# Output of a DFT surrogate (not first-principles results)

We ran ML-r2SCAN on In2Ga2SnS8 [I4mm, tetragonal] and found that its predicted E_g is 1.59 eV. When CrReN [C2/m, monoclinic] is calculated with ML-r2SCAN, the predicted E_g is 0.00 eV. We ran ML-r2SCAN on Sc2Lu2TiO8 [C2/m, monoclinic] and found that its predicted E_g is 3.19 eV. When YNiAg [Cmcm, orthorhombic] is calculated with ML-r2SCAN, the predicted E_g is 0.00 eV.